Approximate values from a learned model for possibly hypothetical materials (not first-principles results).

When Ga₂PoSe₄ (space group I4/m) is calculated with ML-r2SCAN+rVV10, the hole effective mass mh* is 0.97 mₑ.
We ran ML-r2SCAN on LuScZn₂O₅ (space group Cm) and found that its hole effective mass mh* is 1.89 mₑ.